crystal, symmetry, system, functional, VBM depth below vacuum [eV]
CaLi2SiS4(102) surface, I-42m, -, ML-r²SCAN+rVV10, 5.67
MgInCaLiS4(001) surface, P-4m2, -, ML-r²SCAN+rVV10, 5.48
Ta2Ti2Cu3O12(010) surface, C2/m, -, ML-r²SCAN+U, 6.62
In7As5S3(120) surface, Pmc2_1, -, ML-r²SCAN+rVV10, 5.59
BaTlNaO3(40-1) surface, C2/c, -, ML-r²SCAN, 4.27
NpRb2I2Cl4(010) surface, C2/m, -, ML-r²SCAN+rVV10, 6.22
Ti3Ba2O8(110) surface, P4_332, -, ML-r²SCAN, 5.56
YRb2CsI6(10-11) surface, R3, -, ML-r²SCAN+rVV10, 5.70
AlHg2AgS4(001) surface, I-42m, -, ML-r²SCAN, 5.80
BeZnCdSe3(011) surface, C222_1, -, ML-r²SCAN, 6.13
GaCuSi2As4(211) surface, I-4, -, ML-r²SCAN+rVV10, 5.08
indium(III) phosphate(321) surface, I4_1/amd, -, ML-r²SCAN, 7.98
SrBi2O4, P-1, (001) surface, ML-r²SCAN, 4.90
Sc3LuO6(010) surface, Pcca, -, ML-r²SCAN, 6.15
MgCaK2Sb2(101) surface, P2_1, -, ML-r²SCAN+rVV10, 3.09
YRb3Sb2O6(0001) surface, P-3m1, -, ML-r²SCAN, 3.59